Surrogate-model predictions for known or invented materials:

[ML-r2SCAN] In5Ag2AsSe7 [I-42d, tetragonal]: vibrational free energy (1000 K) = -496 meV/atom